Estimated by a model fitted to DFT

Compound, Functional, Remark, Work of interfacial separation [J/m²]
tetragonal TiAlN2(110) [rock salt (100)] on top of cubic Ag3PO4(100), ML-predicted r²SCAN+rVV10, this method failed a lab check: work of separation, 2.09